Surrogate-model predictions (not simulated directly)

an ML model of the study of a defect (r2SCAN, against HSE06's band edges, with one trapped carrier's self-interaction removed) predicts that interstitial Ga in Ti3SnO8 (space group P2) (remark: further charges may be stable) has a mid-gap defect formation energy in the most favourable chemical-potential limit of -1.96 eV. ML-r2SCAN+rVV10 with HSE06 band edges predicts that interstitial C in InGaAs2 (space group I-42d) (defect formation energy minimized over growth conditions) (remark: further charges may be stable) has a midgap formation energy of 4.37 eV.